Estimated by a model fitted to DFT

[surrogate r2SCAN+rVV10] Chevrel-phase Mo3Te4(10-11)/bcc Ra(110) junction: ideal work of separation = 1.39 J/m2